Estimates, from a fitted model

ML-estimated forbidden gap [electron volts]:
EuZn1.7Cd0.3P2, 1.3
Mn0.98Cu2.05Sn0.99S0.2Se3.8, 1.2
TcF4, 2.5
AsCoO3, 3.2
Cd5In2S8, 2.4
Cs4PdI6, 1.7
CuBi0.55Sb0.45S2, 1.1
Rb2In3LiS6, 3.1
Cs2AgBi0.06Sb0.94Br6, 2.1
Cu2ZnSn0.2Ge0.8S4 (I-4), 2.0
TaSiSe0.4S1.6, 1.0
La3TaO7, 4.3
Cu0.32Si2Se2.97S0.03, 1.7
Cs2Zn3Te4, 2.7
KBi0.4Y0.6Ti2O6, 3.1
Cs0.97Rb0.03Pb2Cl5, 4.5
Ba0.1Ca1.9Ru2O7, 0.17
In0.77B0.23As0.3P0.7, 1.2
RbCe4FeCu2S10, 1.2
HoTl(FeO3)2, 1.6
Al0.64In0.13Ga0.2116Fe0.0184N, 3.5
Mn0.98Cd0.02O, 3.7
SnH5CI0.88Cl2.12N2, 2.6
RbYSe2, 3.2
Co3Si5NiN2O11, 3.6
Al2Zn2HgSe6, 2.3
SrTa0.75Sb0.25NO2, 2.3
FeCl1.4Br0.6, 3.6
SnSb2O6, 2.8
Ba0.95Sr0.05F2, 10.4
Cu0.01In2Te1.2Se0.8S, 1.5
Ca3LaP3, 1.1